Machine-learning estimates, not calculations

{"formula": "zinc-blende GaAs", "sg": "F-43m", "case": "Ge on Ga's site next to Y on Ga's site", "xc": "ML-predicted HSE06", "binding energy with pair and constituents neutral [eV]": 0.03}